Machine-learning estimates, not calculations

{"compound": "Pa-3 PtP2(100) on P4/nmm ThOTe(001)", "method": "ML-estimated r²SCAN+rVV10", "W_sep [J m⁻²]": 1.01}
{"compound": "HoRh(111)/BaSnO₃(100) stack", "method": "ML-estimated r²SCAN+rVV10", "remark": "this method failed a lab check: work of separation", "W_sep [J m⁻²]": 3.13}
{"compound": "P21 HfZrO4(001) [ferroelectric hafnia (100)] on R-3m BaTiF6(10-10)", "method": "ML-estimated r²SCAN+rVV10", "W_sep [J m⁻²]": 1.22}
{"compound": "Ir(111)/SrPd₅(11-21) stack", "method": "ML-estimated r²SCAN+rVV10", "W_sep [J m⁻²]": 3.56}